Estimates for ideal, clean interfaces

Compound & Theory & Remark & Result \\
\hline
PtIn₂(110) grown on YbSi₂(10-11) & ML-estimated r2SCAN+rVV10 & - & work of separation (WoS) 1.7 J m⁻² \\
YB₄(100) grown on NdSe(100) & ML-estimated r2SCAN+rVV10 & - & work of separation (WoS) 1.7 J m⁻² \\
Si₂N₂O(100) grown on ZnF₂(101) & ML-estimated r2SCAN+rVV10 & - & work of separation (WoS) 2.7 J m⁻² \\
AuSn₄(010) grown on MgO(100) & ML-estimated r2SCAN+rVV10 & this method failed a lab check: work of separation & work of separation (WoS) 0.4 J m⁻² \\
TiAl₃(101) grown on Bi₂Ru₂O₇(111) & ML-estimated r2SCAN+rVV10 & - & work of separation (WoS) 4.1 J m⁻² \\
Sb(0001)/Mo₂N(101) (anti-anatase type) & ML-estimated r2SCAN+rVV10 & this method has passed no lab check, and failed one on pairs that react & interfacial cleavage energy 1.5 J m⁻² \\
Nb₂AlC(0001) grown on ZnP₂(001) & ML-estimated r2SCAN+rVV10 & this method failed a lab check: work of separation & work of separation (WoS) 2.5 J m⁻² \\
CuAu(101)/Hf-terminated SrHfO₃(010) (orthorhombic perovskite type) & ML-estimated r2SCAN+rVV10 & this method failed a lab check: a work of adhesion's change between two substrates & interfacial cleavage energy 1.1 J m⁻² \\
IrGe₄(10-11) grown on KCl(100) & ML-estimated r2SCAN+rVV10 & this method failed a lab check: work of separation & work of separation (WoS) 0.3 J m⁻² \\
K(110) on OsO2(110) (rutile structure) & ML-estimated r2SCAN+rVV10 & this method has passed no lab check, and failed one on pairs that react & interfacial cleavage energy 1.4 J m⁻² \\
WC(10-10) grown on Sr(0001) & ML-estimated r2SCAN+rVV10 & - & work of separation (WoS) 2.6 J m⁻² \\
C2/m Al2O3(100) on R-3m SrCN2(01-12) & ML-estimated r2SCAN+rVV10 & - & work of separation (WoS) 1 J m⁻² \\
Pbcn V2C(010) on R-3 NiTiO3(0001) & ML-estimated r2SCAN+rVV10 & this method failed a lab check: work of separation & work of separation (WoS) 2.5 J m⁻² \\
AgGaS₂(101) grown on CuCrO₂(01-12) & ML-estimated r2SCAN+rVV10 & - & work of separation (WoS) 1.2 J m⁻² \\
CoPt(001) grown on YAg(110) & ML-estimated r2SCAN+rVV10 & - & work of separation (WoS) 3.8 J m⁻² \\
Ni₃Si(110) grown on AgScO₂(11-20) & ML-estimated r2SCAN+rVV10 & this method failed a lab check: work of separation & work of separation (WoS) 1.9 J m⁻² \\